Rough figures, taken from calculations and perturbed at random

Calculations on the (F$_\text{S}$–Cl$_\text{S}$) defect complex in 2H-MoS$_2$ (space group P6$_3$/mmc, #194) with approximate hybrid DFT (HSE06) yield a binding energy (positive if they attract) (Cl_S(+1) + F_S(0) → Cl_S–F_S(+1)) of -0.18 eV.